PaAl19Fe5Co2 (R3m, rhombohedral) by ML-r²SCAN -> spin polarisation at Fermi level 0 %